At the ML-GGA-PBEsol level, SrSi₂₁Ni₂₉Ge₅ (space group P4mm) shows a phonon-limited resistivity at 300 K of 20.9 μΩ cm.